Estimates for ideal, clean interfaces

formula & functional & remark & work of interfacial separation [J m⁻²] \\
\hline
film of P4/mmm CuAu(001) on I4/mmm Ca4Sb2O(001) & ML-estimated r2SCAN+rVV10 & this method failed a lab check: work of separation & 1.67 \\
film of Pna21 ZnCl2(010) on Pnnm FeP2(101) & ML-estimated r2SCAN+rVV10 & - & 0.74 \\